Surrogate-model predictions

Q: What does ML-estimated r2SCAN+rVV10 give for P-3m1 PtTe2(0001) on P-3m1 Ti2O(01-11)?
A: The work of separation per unit area is 1.6 J/m^2.

Task: estimate the ML-estimated r2SCAN+rVV10 result for the cubic gallium antimonide (100)/tetragonal KGa$_3$(112) interface.
Answer: work of separation per unit area 1.2 J/m^2

Task: estimate the ML-estimated r2SCAN+rVV10 result for the orthorhombic platinum monogermanide (001)/cubic neodymium monosulfide (100) interface.
Answer: work of separation per unit area 1.6 J/m^2

Q: What does ML-estimated r2SCAN+rVV10 give for the cubic ZrIr$_3$(100)/trigonal Co$_2$AlSi$_2$(01$\bar{1}$1) interface?
A: The work of separation per unit area is 5.4 J/m^2.

Q: What does ML-estimated r2SCAN+rVV10 give for the orthorhombic iridium monosilicide (010)/orthorhombic YGe(001) interface?
A: The work of separation per unit area is 2.6 J/m^2.

Q: What does ML-estimated r2SCAN+rVV10 give for the tetragonal TiGa$_3$(112)/hexagonal tungsten disulfide (0001) interface (remark: this method failed a lab check: work of separation)?
A: The work of separation per unit area is 0.5 J/m^2.

Task: estimate the ML-estimated r2SCAN+rVV10 result for the cubic aluminum(100)/orthorhombic copper germanium telluride (010) interface.
Answer: work of separation per unit area 1 J/m^2

Task: estimate the ML-estimated r2SCAN+rVV10 result for the beryllium(0001)–B-terminated hafnium diboride (0001) interface (remark: this method has passed no lab check, and failed one on pairs that react).
Answer: interface separation energy 3.9 J/m^2

Task: estimate the ML-estimated r2SCAN+rVV10 result for the hexagonal holmium(10$\bar{1}$0)/tetragonal Ba$_4$Sb$_2$O(001) interface (remark: this method failed a lab check: work of separation).
Answer: work of separation per unit area 1 J/m^2

Q: What does ML-estimated r2SCAN+rVV10 give for the tetragonal calcium chromate (100)/cubic lithium iodide (111) interface?
A: The work of separation per unit area is 0.4 J/m^2.

Q: What does ML-estimated r2SCAN+rVV10 give for the orthorhombic YGe(111)/rhombohedral germanium telluride (11$\bar{2}$0) interface (remark: this method failed a lab check: work of separation)?
A: The work of separation per unit area is 1.1 J/m^2.

Q: What does ML-estimated r2SCAN+rVV10 give for the hexagonal ThNi$_2$(10$\bar{1}$1)/cubic silver(100) interface?
A: The work of separation per unit area is 2.2 J/m^2.

Q: What does ML-estimated r2SCAN+rVV10 give for Pm-3m YAg(111) on Pnma Ru4Si3(010)?
A: The work of separation per unit area is 2.8 J/m^2.

Task: estimate the ML-estimated r2SCAN+rVV10 result for the osmium(0001)–rhenium trioxide (110) interface (remark: this method has passed no lab check, and failed one on pairs that react).
Answer: interface separation energy 1.1 J/m^2

Task: estimate the ML-estimated r2SCAN+rVV10 result for the cubic lead(100)/monoclinic Cu$_6$Sn$_5$(100) interface.
Answer: work of separation per unit area 1.2 J/m^2

Task: estimate the ML-estimated r2SCAN+rVV10 result for I41/amd Mo2N(001) on Pm-3m Fe4N(100).
Answer: work of separation per unit area 4.2 J/m^2